Estimates from a network trained on simulations for real and hypothetical materials.

Compound	Space group	System	Method	ΔEf [eV]
Fe5SiO8	P2_1/c, monoclinic	neutral Fe vacancy, in the iron-rich limit	ML-r²SCAN+U	1.30
germanium disulfide	P4_2/mnm, tetragonal	neutral S vacancy, in the sulfur-rich limit	ML-r²SCAN+U	0.81
CsKBeBr4	P21/m	neutral Br vacancy, Br-rich	ML-r²SCAN+rVV10	3.91
Zn2Ga2Cu4Mo3Pt	R-3m, rhombohedral	neutral Cu vacancy, in the copper-rich limit	ML-r2SCAN	0.73
SrFeGe2	Cmcm, orthorhombic	neutral Fe vacancy, in the iron-rich limit	ML-r2SCAN	0.45
NaLa2SbO6	P2_1/c, monoclinic	neutral O vacancy, in the oxygen-rich limit	ML-r2SCAN	4.42
AlNb7C8	Fm-3m, cubic	neutral Al vacancy, in the aluminum-rich limit	ML-r2SCAN	1.30
Ra8Ni8O23	I4mm, tetragonal	neutral O vacancy, in the oxygen-rich limit	ML-r²SCAN+U	0.05
YAg2Au2	Pm-3m	neutral Ag vacancy, Ag-rich	ML-r2SCAN	0.52
CsMg4BiSb2	P4/mmm	neutral Cs vacancy, Cs-rich	ML-r²SCAN+rVV10	2.55
Y3BeSiAg2Se10	C2, monoclinic	neutral Be vacancy, in the beryllium-rich limit	ML-r²SCAN+rVV10	2.59
Sr2GeN	Cmcm	neutral N vacancy, N-rich	ML-r2SCAN	0.81
Sr4NbNi4P7O28	P2_1/c, monoclinic	neutral O vacancy, in the oxygen-rich limit	ML-r²SCAN+U	4.81
LaBiO2	P-1, triclinic	neutral La vacancy, in the lanthanum-rich limit	ML-r²SCAN+U	8.22
Gd7YZr8O28	Fd-3m, cubic	neutral Zr vacancy, in the zirconium-rich limit	ML-r2SCAN	14.96
RbAgHfSe3	Cmcm, orthorhombic	neutral Ag vacancy, in the silver-rich limit	ML-r²SCAN+rVV10	0.38
Hf2TiN4	P2_1/c, monoclinic	neutral Hf vacancy, in the hafnium-rich limit	ML-r2SCAN	8.90
SrTiO3	Pnma	neutral O vacancy, O-rich	ML-r2SCAN	5.34
Y2Co3Si4	P2_1/c, monoclinic	neutral Si vacancy, in the silicon-rich limit	ML-r2SCAN	2.61
Li3Zn3In6Cu3Te5Se10	P-1, triclinic	neutral Te vacancy, in the tellurium-rich limit	ML-r2SCAN	1.85
ZnSe	P42/mnm	neutral Zn vacancy, Zn-rich	ML-r²SCAN+rVV10	3.50
Mg2Cu3Zn	R-3m	neutral Mg vacancy, Mg-rich	ML-r2SCAN	1.88
ZnWSiN4	R3m, rhombohedral	neutral N vacancy, in the nitrogen-rich limit	ML-r2SCAN	1.50
ZnCdSb4Se8	R3m, rhombohedral	neutral Cd vacancy, in the cadmium-rich limit	ML-r²SCAN+rVV10	1.71
ScMgNiIr	I4/mmm, tetragonal	neutral Ir vacancy, in the iridium-rich limit	ML-r2SCAN	1.88
Bi2Na4O9	P-3c1, trigonal	neutral Bi vacancy, in the bismuth-rich limit	ML-r2SCAN	6.51
Ba6Pt3Ag	P2_1/m, monoclinic	neutral Ag vacancy, in the silver-rich limit	ML-r2SCAN	0.38
Mg2Ni2Ti	Cmmm, orthorhombic	neutral Ni vacancy, in the nickel-rich limit	ML-r2SCAN	1.38
Ag2MgSiTeSe3	Cm, monoclinic	neutral Se vacancy, in the selenium-rich limit	ML-r²SCAN+rVV10	2.18
Ba2Co2S5	P2_1/c, monoclinic	neutral Co vacancy, in the cobalt-rich limit	ML-r2SCAN	1.56
KCo2Sb2	I4/mmm, tetragonal	neutral Co vacancy, in the cobalt-rich limit	ML-r²SCAN+rVV10	0.08
Ta6Si5	Ibam, orthorhombic	neutral Ta vacancy, in the tantalum-rich limit	ML-r2SCAN	1.52